Rough figures, taken from calculations and perturbed at random

formula, symmetry, system, method, result
CuAu-I ordered GaInAs₂, -, "C replacing As complexed with C replacing As, an ordered alloy", approximate HSE06, "complex binding energy (isolated defects minus complex) for p-type limit, EF = Ev 1.73 eV"
diamond-cubic Ge, "Fd3̄m, cubic", substitutional C dopant complexed with a substitutional As dopant, approximate HSE06, "complex binding energy (isolated defects minus complex) for p-type limit, EF = Ev -0.34 eV"
β-Si₃N₄, "P6₃/m, hexagonal", missing N atom complexed with Si on the N site, approximate HSE06, complex binding energy (isolated defects minus complex) for (Si_N-v_N)²⁺ formed from Si_N⁺ + v_N⁺ 0.4 eV
θ-Al2O3, C2/m, N on O's site next to Si on Al's site, approximate HSE06, complex binding energy (isolated defects minus complex) for (N_O-Si_Al)⁺ formed from N_O⁰ + Si_Al⁺ -0.07 eV